| compound | space group | functional | result |
|---|---|---|---|
| CaMgZn2As2F2 | P21/c | ML-r²SCAN0 | electronic dielectric constant 6.34 |
| Ba2 O6 Te1 Zn1 | P-3m1 | ML-r2SCAN meta-GGA | ε_elec from r2SCAN 3.93 |
| S2 Tl1 Y1 | R-3m | ML-HSE06 hybrid DFT | electronic dielectric constant 6.37 |
| Ba1 Mg1 S2 | R-3m | ML-HSEsol | electronic dielectric constant 4.88 |